# Values estimated by a neural network for materials that may not exist (not simulated directly)

Within ML-r²SCAN, Sc₃Ru₁₁Cu₄(100) surface (space group Cm) is found to have a work function of 4.17 eV. Within ML-r²SCAN+rVV10, AgCr₂S₄(313̄) surface (space group C2/m) is found to have a work function of 5.75 eV.